ML-DFT-HSE06 gives AuCo2 in No. 139 an estimated energy band gap of 0.0 eV.

ML-DFT-r2SCAN gives the (010) surface plane of Ca2O6PbZr in No. 14 an IP of 6.3 eV.

ML-r2SCAN with HSE06 band edges gives an Ir2Si/AlN(0001) stack (remark: this method failed a lab check) an n-SBH of 3.1 eV.

ML-DFT-r2SCAN gives a Bi3Ir electrode on amorphous HfO2 (remark: a learned potential made the glass) an unrelaxed work of adhesion of 0.2 J/m2.

ML-DFT-r2SCAN gives the (110) surface plane of IrReRu2 in No. 63 a γ_surf of 3.3 J/m2.

ML-DFT-r2SCAN predicts that NbSiP metallic glass (atomic ratio Nb:Si:P = 81:6:13) (remark: a learned potential made the glass; the modulus is about 15% above a fully relaxed glass's) has a Young modulus of 151 GPa.

ML-DFT-r2SCAN predicts that BeMg2O9Ti3 in No. 62 has a formation energy of -3.2 eV atom⁻¹.

ML-r2SCAN+rVV10 with HSE06 band edges predicts that BaGeO3(001) (P212121) contacted by PtCoO2(01-12) (R-3m) (remark: this method failed a lab check) has an n-SBH of 1.8 eV.

ML-DFT-r2SCAN gives ScFe2Co3Si8C in Immm a formation energy of -0.4 eV atom⁻¹.

ML-DFT-HSE06 gives C12H16CuN4O4 in No. 14 an estimated energy band gap of 3.9 eV.

ML-r2SCAN+U predicts that CoCrO4Zn in No. 91 (remark: without LO-TO splitting) has an ω_max(Γ) of 695 cm-1.

an ML model of the study of adsorption in HSE06+D4 (starting from r2SCAN's structures) gives the (010) surface of Ga2Tl5Nb3 in Cmmm an adsorption energy ΔE_O calculated with HSE06+D4 of 1.1 eV.